Learned estimates of DFT results for materials that may not exist (not first-principles results).

formula	symmetry	case	method	result
GaPt$_{2}$U$_{2}$	P4/mbm, #127	-	ML-r2SCAN	magnetization M 0.000 μB per atom
PuAgBr$_{6}$	R-3, #148	-	ML-r²SCAN+rVV10	separation of the two highest valence bands in the VBM spin channel 0.027 eV
Ti$_{6}$Sc$_{6}$Ac$_{4}$Sr$_{3}$N$_{18}$O$_{12}$	C2/m, #12	calculated at 300 K	ML-r2SCAN	C$_{V}$ per unit volume 2.49 MJ/(m³ K)
AlGa$_{3}$Ni$_{9}$Tc$_{3}$	P4/mmm, #123	-	ML-r2SCAN	magnetization M 0.001 μB per atom